Output of a DFT surrogate for real and hypothetical materials

We ran ML-r2SCAN+rVV10 with HSE06 band edges on Pt(001) on a SrMoO₄(001) substrate and found that its Schottky barrier to the conduction band is 1.6 eV.
We ran ML-r2SCAN+rVV10 with HSE06 band edges on Cd(0001) on a Zr-terminated SrZrO₃(010) substrate and found that its Schottky barrier to the conduction band is 1.8 eV.
We ran ML-r2SCAN+rVV10 with HSE06 band edges on CuAu(101) on an YAlO₃(100) substrate and found that its Schottky barrier to the conduction band is 3.6 eV.
We ran ML-r2SCAN+rVV10 with HSE06 band edges on Ir(001) on K-ended KMgF3(001) (cubic perovskite structure) and found that its Schottky barrier to the conduction band is 6.2 eV.
We ran ML-r2SCAN+rVV10 with HSE06 band edges on Pd(001) on a diamond-type C(001) substrate and found that its Schottky barrier to the conduction band is 4.5 eV.
When Pb(111) on an YF₃(001) substrate is calculated with ML-r2SCAN+rVV10 with HSE06 band edges, the Schottky barrier to the conduction band is 4.2 eV.
We ran ML-r2SCAN+rVV10 with HSE06 band edges on Os(0001) on a LiTaO₃(101̄0) substrate and found that its Schottky barrier to the conduction band is 1.7 eV.
We ran ML-r2SCAN+rVV10 with HSE06 band edges on Fe(110) on a BaWO₄(101) substrate and found that its Schottky barrier to the conduction band is 1.8 eV.
When Ta(110) on a PbO(001) substrate is calculated with ML-r2SCAN+rVV10 with HSE06 band edges, the Schottky barrier to the conduction band is 0.5 eV.
We ran ML-r2SCAN+rVV10 with HSE06 band edges on Bi(0001) on a La-terminated La₂SiO₅(010) substrate and found that its Schottky barrier to the conduction band is 2.9 eV.
When Re(0001) on a CaO(001) substrate is calculated with ML-r2SCAN+rVV10 with HSE06 band edges, the Schottky barrier to the conduction band is 2.5 eV.
We ran ML-r2SCAN+rVV10 with HSE06 band edges on Tl(0001) on Nb2O5(100) (B-type pentoxide structure) and found that its Schottky barrier to the conduction band is 0.3 eV.
We ran ML-r2SCAN+rVV10 with HSE06 band edges on In(101) on an YAlO₃(010) substrate and found that its Schottky barrier to the conduction band is 3.5 eV.
When Tl(0001) on HfO2(101) (tetragonal zirconia structure) is calculated with ML-r2SCAN+rVV10 with HSE06 band edges, the Schottky barrier to the conduction band is 1.7 eV.
We ran ML-r2SCAN+rVV10 with HSE06 band edges on Bi(0001) on NaCl(001) (rock salt structure) and found that its Schottky barrier to the conduction band is 3.2 eV.
When Pt₃Sn(111) on an YF₃(001) substrate is calculated with ML-r2SCAN+rVV10 with HSE06 band edges, the Schottky barrier to the conduction band is 5.0 eV.
We ran ML-r2SCAN+rVV10 with HSE06 band edges on Ni(111) on a NaF(001) substrate and found that its Schottky barrier to the conduction band is 4.0 eV.
We ran ML-r2SCAN+rVV10 with HSE06 band edges on V(110) on a NaF(001) substrate and found that its Schottky barrier to the conduction band is 2.3 eV.
When CoAl(110) on a La₂O₃(0001) substrate is calculated with ML-r2SCAN+rVV10 with HSE06 band edges, the Schottky barrier to the conduction band is 2.1 eV.
We ran ML-r2SCAN+rVV10 with HSE06 band edges on Ta(110) on BaF2(111) (fluorite structure) and found that its Schottky barrier to the conduction band is 2.4 eV.
We ran ML-r2SCAN+rVV10 with HSE06 band edges on AgMg(110) on a layered boron nitride-type BN(0001) substrate and found that its Schottky barrier to the conduction band is 2.8 eV.
We ran ML-r2SCAN+rVV10 with HSE06 band edges on Ir(001) on a WO₃(1̄01) substrate and found that its Schottky barrier to the conduction band is 0.1 eV.
When Bi(0001) on a CuAlO₂(011̄2) substrate is calculated with ML-r2SCAN+rVV10 with HSE06 band edges, the Schottky barrier to the conduction band is 1.7 eV.
When Re(0001) on a BeO(112̄0) substrate is calculated with ML-r2SCAN+rVV10 with HSE06 band edges, the Schottky barrier to the conduction band is 5.2 eV.
We ran ML-r2SCAN+rVV10 with HSE06 band edges on TiN(001) on a BaWO₄(001) substrate and found that its Schottky barrier to the conduction band is 1.0 eV.
When Ti(0001) on LiCl(110) (rock salt structure) is calculated with ML-r2SCAN+rVV10 with HSE06 band edges, the Schottky barrier to the conduction band is 2.4 eV.
When CuPd(110) on Ti-ended CaTiO3(010) (orthorhombic perovskite structure) is calculated with ML-r2SCAN+rVV10 with HSE06 band edges, the Schottky barrier to the conduction band is 0.7 eV.
We ran ML-r2SCAN+rVV10 with HSE06 band edges on CoAl(110) on KCl(001) (rock salt structure) and found that its Schottky barrier to the conduction band is 3.1 eV.
We ran ML-r2SCAN+rVV10 with HSE06 band edges on Tl(0001) on a CaWO₄(112) substrate and found that its Schottky barrier to the conduction band is 0.9 eV.
When Ni(001) on SiC(110) (zinc blende structure) is calculated with ML-r2SCAN+rVV10 with HSE06 band edges, the Schottky barrier to the conduction band is 0.7 eV.
We ran ML-r2SCAN+rVV10 with HSE06 band edges on Ta(110) on a Mg-terminated KMgF₃(001) substrate and found that its Schottky barrier to the conduction band is 3.5 eV.
When AgMg(110) on a LaScO₃(010) substrate is calculated with ML-r2SCAN+rVV10 with HSE06 band edges, the Schottky barrier to the conduction band is 2.3 eV.